# Surrogate-model predictions (not first-principles results)

Crystal, Space group, Method, Remark, Result
Ni₃Sn₄ (001) (C2/m)/ZnGa₂O₄ (110) (Fd3̄m), -, ML-r2SCAN+rVV10, this method failed a lab check, work of interfacial separation 1.30 J/m^2
Al₂Te₃ (2L), -, ML-r2SCAN+rVV10, this method failed a lab check, interlayer separation energy 0.221 J/m^2
glassy Pb₀.₆₈Zr₀.₂₈La₀.₀₄O₁.₃, -, ML-r2SCAN, a learned potential made the glass, ε(0) 21.3
tetragonal RuMn₂Hf₃O₃, No. 129, ML-r2SCAN, -, bulk modulus K 184 GPa
cubic SnAuEr, No. 216, ML-GW (G₀W₀@HSE06), 4f levels left out, predicted electronic band gap 0.24 eV
monoclinic AgFr₆Br₅, No. 12, ML-HSE06, -, predicted electronic band gap 3.42 eV
cubic Pd₆AgCoY₈Sb₈, No. 216, ML-r2SCAN+rVV10, -, shear elastic modulus 46.0 GPa
NiAl (110) contact to 1L-Bi₂Te₃, -, ML-r2SCAN+rVV10 with HSE06 band edges, this method failed a lab check, Ec − EF at the interface -0.73 eV